Surrogate-model predictions for real and hypothetical materials

Q: What does ML-r²SCAN+rVV10 give for the Th4AgSe3(114) surface [I4/mmm]?
A: The surface energy is 1.09 J/m2.

Task: estimate the ML-r²SCAN+U result for the V3Zn2Ca3O12(001) surface [I41/acd] (from the bulk band edges).
Answer: ionization energy 4.77 eV

Task: estimate the ML-HSE06 on a learned potential's paths result for migration of the Mg vacancy in MgCa2O3 [Pmmn] (ion charge: 2, path: the easiest).
Answer: migration barrier 1.96 eV

Q: What does ML-r²SCAN with HSE06's shift give for a-Ag24S41Se35 (remark: a learned potential made the glass; this method failed a lab check)?
A: The predicted Tauc gap is 0.82 eV.

Task: estimate the ML-DFT-r2SCAN result for Zn4Y3K7P6O27 [P21/c].
Answer: electronic permittivity by r2SCAN 2.73

Task: estimate the ML-DFT-r2SCAN result for the La2InGe5Ir4Au(1-32) surface [P1].
Answer: work function 4.13 eV

Q: What does ML-DFT-r2SCAN give for a neutral Ta vacancy in YTaIn [P4/nmm] (Ta-rich)?
A: The defect formation energy is 2.24 eV.

Q: What does ML-DFT-r2SCAN give for La3Ta2Ir3O7 [P31m]?
A: The bulk modulus is 177 GPa.

Task: estimate the ML-DFT-r2SCAN result for Ga4Cd2SiP4S4 [P-4] (temperature: 300).
Answer: mean lattice thermal conductivity with one isotope of each element at 300 K by the Boltzmann equation in r2SCAN 11.3 W/(m K)

Task: estimate the ML-r²SCAN with HSE06 band edges result for the point defect Rh_Cd in chalcopyrite cadmium silicon phosphide (Δμ at the growth limit of lowest defect ΔHf) (remark: further charges may be stable).
Answer: formation energy with Fermi level in mid gap 1.93 eV

Q: What does ML-DFT-PBEsol give for Co4In27Y5Ge10B3 [P4/mbm]?
A: The phonon-limited resistivity at 300 K is 84 μΩ cm.

Task: estimate the ML-r²SCAN+rVV10 result for C8H18Br4Ge2 [P-1].
Answer: hole mass 2.39 m_e

Q: What does ML-DD-RSH-CAM give for the point defect V_O in YBO2S [Cmc21] (remark: further charges may be stable)?
A: The transition level above valence band (0/-1) is 4.72 eV.

Q: What does an ML model of a dielectric-dependent hybrid + SOC give for the β-Al0.75In0.25GaO3/β-Al1.25Ga0.75O3 heterojunction on β-In2Te3(001) (remark: this method failed a lab check)?
A: The hole barrier from the first layer into the second is 0.20 eV.

Q: What does ML-DFT-r2SCAN give for the Zn2Rh4ZrSi(001) surface [P4/mmm]?
A: The work function is 4.33 eV.

Q: What does ML-DFT-r2SCAN give for the PbMg5K3(110) surface [Imma]?
A: The work function is 2.42 eV.